Rough figures, taken from calculations and perturbed at random

approximate HSE06 run on 4H-SiC [P63mc], V_C-V_Si pair (remark: v_Si can rearrange into a lower defect) finished: binding energy (positive if they attract) (v_C(0) + v_Si(-1) → v_C–v_Si(-1)) = 3.75 eV
approximate HSE06 run on monoclinic HfO2 [P21/c], substitutional Si on the Hf site adjacent to one La atom in place of a host Hf atom (remark: some electrons of La_Hf–Si_Hf(-3) may be the host's own; some electrons of Si_Hf(-2) may be the host's own) finished: defect-pair binding energy for La_Hf(-1) + Si_Hf(-2) → La_Hf–Si_Hf(-3) = 0.25 eV
approximate HSE06 run on wurtzite GaN [P63mc], Li on Ga's site next to Li on Ga's site (remark: the host may rearrange around Li_Ga–Li_Ga(0)) finished: binding energy of the neutral pair = 1.79 eV
approximate HSE06 run on HfZrO4 [Pc], La_Zr-Ti_Hf complex, an ordered alloy finished: energy of the 0/-1 transition above the valence band top = 0.89 eV